In place of calculations or measurements, all entries below give a machine-learned model's estimate of what the named method would yield. Some random noise has been added.

This section concerns an extra C atom between lattice sites at the Si(111) face beneath a layer of CoSi (FeSi type) (remark: an idealized interface), whose interface segregation energy (lowest-energy interface site minus semiconductor bulk site) in ML-r2SCAN is about -2.1 eV.
Note on an extra Ta atom between lattice sites at the boundary between Si(110) and a film of MoN (remark: an idealized interface): best-site segregation energy with ML-r2SCAN is about -1.2 eV.
Estimated interface segregation energy for the Zr interstitial at the interface between amorphous Sn0.6Zn0.4O1.6 and Si(001) (remark: an idealized interface; a learned potential made the glass) (ML-r2SCAN): about -3.3 eV.
We consider interstitial Mn at the SiGe(001) face beneath a layer of Sc (remark: an idealized interface), for which the ML-r2SCAN interface segregation energy (referenced to the dopant inside the semiconductor, negative if the best interface site attracts it) is -1.7 eV.
ML-r2SCAN | a single B interstitial at the interface of Au2Ga on Si(001) (remark: an idealized interface) | segregation energy (energy change on moving the dopant from inside the semiconductor to its most stable interface site) | -2.54 eV
ML-r2SCAN dopant segregation energy for Be at a site normally held by Ge at the buried interface of Pd-covered Ge(001) (remark: an idealized interface): -1.1 eV.
Note that the ML-r2SCAN best-site segregation energy (interface minus semiconductor interior) for an interstitial Cr atom at the interface of amorphous Hf0.5Zr0.5O1.45N0.36 on Si(001) (remark: an idealized interface; a learned potential made the glass) is -0.5 eV.
For the segregation energy (final minus initial energy as the dopant leaves the semiconductor interior for the best interface site) of Ta at an interstitial site where amorphous TiO2 meets Si(001) (remark: an idealized interface; a learned potential made the glass), ML-r2SCAN yields -0.91 eV.
The table lists the ML-r2SCAN segregation energy per atom (most stable interface position minus a position inside the semiconductor) for the IrGa (relaxed from COD 1523837)/Si(110) heterointerface hosting the Al interstitial (remark: an idealized interface) as about -3.0 eV.
For the Li interstitial at an interface site in the amorphous Ho0.7Si0.3O1.41N0.16/Ge(001) stack (remark: an idealized interface; a learned potential made the glass), the ML-r2SCAN energy of segregation (dopant at the optimal interface site minus dopant in the semiconductor) is -2.52 eV.
System: one Be atom in place of a host Si atom at the plane of contact between NiP3 (relaxed from COD 1526484) and Si(110) (remark: an idealized interface); functional: ML-r2SCAN; interface segregation energy (referenced to the dopant inside the semiconductor, negative if the best interface site attracts it): about -2.2 eV.
Density functional theory with ML-r2SCAN puts the best-site segregation energy (interface minus semiconductor interior) for C on a host lattice site placed at the Ca5Ge3-on-Ge(001) interface (remark: an idealized interface) at -0.40 eV.
Turning to interstitial Co at the Si(110) face beneath a layer of Be (hcp) (remark: an idealized interface), the ML-r2SCAN segregation energy (dopant energy at the best interface site minus that inside the semiconductor) amounts to about -1.8 eV.
